Estimates, from a fitted model

# ML-estimated electronic dielectric constant; ML-estimated fundamental gap [eV]; ML-estimated nanoindentation hardness [gigapascals]; ML-estimated shear modulus [GPa]; ML-estimated enthalpy of formation [eV/at.]
Ba3H24SiO17 is 2.46 6.09 1.22 14 -1.5
ScSbTeS2 is 11.1 0.91 1.36 21 -1.1
ordered Mg0.5Hg0.5Br2 is 3.55 3.51 0.56 7.8 -1.1
Sr3TeI4Cl6 is 3.84 2.40 1.08 9 -1.7
Sr2InSbTe5 is 10.2 1.18 1.53 16 -1.0
ZnIn2GeAs4 is 12.3 0.68 5.1 34 -0.25
CsRb2ZnCd2F9 is 2.26 6.57 1.92 27 -2.7
CeRu4N12 is 14.8 0.92 14.2 90 0.01